# Neural-network predictions for possibly hypothetical materials

Calculations on the Sr-Zn-Ga compound Sr₄ZnGa (P4/mmm, #123) with ML-r²SCAN yield a formation enthalpy of -0.20 eV per atom.
With ML-HSE06 + SOC, we obtain for the junction between In₀.₈₇₅Al₀.₁₂₅P and In₀.₉₃₇₅Ga₀.₀₆₂₅As₀.₈₁₂₅P₀.₁₈₇₅, coherently strained to (001)-oriented InP (remark: this method failed a lab check) a conduction band step from the first layer to the second layer of -0.55 eV.
Calculations on the Zn-Ga-Sn-Ir compound Zn₃Ga₁₈Sn₃Ir₄ (I4/mmm, #139) with ML-r²SCAN yield a formation enthalpy of -0.17 eV per atom.
Calculations on the junction between Al₀.₆₂₅Ga₀.₃₇₅As₀.₈₇₅Sb₀.₁₂₅ and InP, coherently strained to (001)-oriented GaAs with ML-HSE06 + SOC (remark: this method failed a lab check) yield a conduction band step from the first layer to the second layer of -0.47 eV.